Machine-learning estimates, not calculations

Tin on the carbon site next to interstitial carbon in 4H-SiC was studied in estimated HSE06, where its pair binding energy (Sn_C(0) + C_i(-2) → Sn_C–C_i(-2)) equals 0.53 eV.
Within ML-HSE06, a Cl_i interstitial beside La in place of one W atom in 2H-WS2 [P63/mmc] is found to have an energy lowering upon pairing, La_W(0) + Cl_i(+1) → La_W–Cl_i(+1) of 0.94 eV.
An extra Cr atom between lattice sites immediately neighbouring a single Mg atom replacing Ga in zinc-blende GaAs was studied in ML-HSE06, where its binding energy (positive if they attract) (Mg_Ga(-1) + Cr_i(+2) → Mg_Ga–Cr_i(+1)) equals 0.87 eV.
As substituting for N next to a Co atom at an interstitial site in wurtzite AlN was studied in estimated HSE06, where its defect-pair binding energy for As_N(0) + Co_i(+1) → As_N–Co_i(+1) equals 0.3 eV.
Within estimated HSE06, Ge on Si's site next to interstitial Mn in diamond cubic Si [Fd-3m] is found to have a binding energy (positive if they attract) (Fermi level at mid-gap) of 0.05 eV.
The C_O-C_i complex in rutile TiO2 [P42/mnm] was studied in ML-estimated HSE06, where its fixed-charge binding energy for C_O(+4) + C_i(+4) → C_O–C_i(+8) equals -0.2 eV.
A Na atom at an interstitial site beside W substituting for Al in zinc-blende AlAs was studied in estimated HSE06, where its binding energy of the complex formed via W_Al(0) + Na_i(+1) → W_Al–Na_i(+1) equals 0.26 eV.
Within ML-HSE06, Be at a site normally held by Si and Hf substituting for Si side by side in α-quartz SiO2 is found to have a binding energy for Be_Si(+1) + Hf_Si(0) → Be_Si–Hf_Si(+1) of 0.91 eV.
Within estimated HSE06, La occupying one Hf site directly beside a vacant O site in hafnon, HfSiO4 is found to have a binding energy for all-neutral constituents of 3.58 eV.
Within ML-predicted HSE06, the Nb_Zr-Sb_Zr complex in monoclinic ZrO2 [P21/c] is found to have a stabilization energy of the pair in Nb_Zr(-1) + Sb_Zr(-1) → Nb_Zr–Sb_Zr(-2) of -0.07 eV.
Within ML-HSE06, a Na_i interstitial beside a phosphorus atom occupying a nitrogen site in BN [F-43m] is found to have a binding energy (positive if they attract) (between neutral defects) of 0.35 eV.
Within estimated HSE06, selenium at an oxygen site beside niobium at a lanthanum site in rhombohedral LaAlO3 [R-3c] is found to have a pair binding energy for a Fermi level at mid-gap of 0.66 eV.
Within ML-HSE06, a nearest-neighbor pair of a Li interstitial and interstitial H in litharge-type SnO is found to have a E_B (neutral) of -0.03 eV.
Within surrogate HSE06, the nearest-neighbour configuration of a single Cr interstitial and Ga on the Ge sublattice in alpha-quartz GeO2 is found to have a pair binding energy for a Fermi level at mid-gap of 2.33 eV.
Within ML-HSE06, a nearest-neighbor pair of an extra, interstitial Cl atom and Sb substituting for Ga in wurtzite GaN is found to have a binding energy (positive if they attract) (Fermi level at the valence band's top) of -1.05 eV.
Within surrogate HSE06, the 1NN complex of Sc occupying one Hf site with As at a site normally held by O in HfZrO4 [Pc] (an ordered alloy) is found to have a binding energy at E_F = the conduction band's bottom of -0.1 eV.